Values estimated by a neural network for real and hypothetical materials.

| Formula | Functional | Specific interface energy γ_i [J m⁻²] |
|---|---|---|
| Ca₅Si₃ contact on AlN (0001̄) | ML-r2SCAN meta-GGA | 1.55 |
| VRh3 on BP(001) | ML-r2SCAN meta-GGA | 1.08 |